Surrogate-model predictions

compound & functional & remark & result \\
\hline
Fm$\bar{3}$m Al(100)/P6$_{3}$/mmc Tb(10$\bar{1}$0) & ML-r2SCAN+rVV10 & - & interface separation energy 2.72 J m⁻² \\
Pmmn TaNi$_{3}$(010)/P2$_{1}$/c As$_{2}$S$_{3}$(010) & ML-r2SCAN+rVV10 & this method failed a lab check: work of separation & interface separation energy 2.6 J m⁻² \\
P6/mmm SrAg5(10-10) on I4/mcm W2B(001) & ML-r2SCAN+rVV10 & - & interface separation energy 2.83 J m⁻² \\
Pm$\bar{3}$m TbMg(100)/Pnma TiSi(110) & ML-r2SCAN+rVV10 & - & interface separation energy 2.77 J m⁻² \\
P6/mmm YCu5(0001) on P63/mmc CrSb(0001) & ML-r2SCAN+rVV10 & - & interface separation energy 2.15 J m⁻² \\
P4$_{1}$32 Nb$_{3}$Al$_{2}$C(100)/Fm$\bar{3}$m InTe(100) & ML-r2SCAN+rVV10 & - & interface separation energy 1.83 J m⁻² \\
Im-3m W(110) on P-3m1 CaMg2Bi2(0001) & ML-r2SCAN+rVV10 & this method failed a lab check: work of separation & interface separation energy 1.97 J m⁻² \\
Be(0001) on Si-ended V3Si(111) (A15 structure) & ML-r2SCAN+rVV10 & this method has passed no lab check, and failed one on pairs that react & work of interfacial separation per unit area 3.32 J m⁻² \\
Pa$\bar{3}$ PdAs$_{2}$(110)/Cmcm Zr$_{3}$AlN(001) & ML-r2SCAN+rVV10 & - & interface separation energy 2.95 J m⁻² \\
Fm-3m SrO(100) on P4/nmm CaHCl(001) & ML-r2SCAN+rVV10 & - & interface separation energy 0.42 J m⁻² \\
I$\bar{4}$ Ni$_{3}$P(100)/Fm$\bar{3}$m KBr(110) & ML-r2SCAN+rVV10 & this method failed a lab check: work of separation & interface separation energy 0.58 J m⁻² \\
I$\bar{4}$2d ZnSnSb$_{2}$(110)/F$\bar{4}$3m ZnS(110) & ML-r2SCAN+rVV10 & - & interface separation energy 0.43 J m⁻² \\
P63/mmc Zr(10-11) on I4/mmm TiGa3(101) & ML-r2SCAN+rVV10 & - & interface separation energy 3.41 J m⁻² \\
Cmcm ZrSi$_{2}$(001)/Pm$\bar{3}$m Cu$_{3}$Au(100) & ML-r2SCAN+rVV10 & - & interface separation energy 3.14 J m⁻² \\
I4/m Nb4N5(001) on Pca21 HfO2(100) & ML-r2SCAN+rVV10 & this method failed a lab check: work of separation & interface separation energy 2.72 J m⁻² \\
I4/mcm Ta2Ni(110) on P63/mmc WS2(0001) & ML-r2SCAN+rVV10 & this method failed a lab check: work of separation & interface separation energy 1.62 J m⁻² \\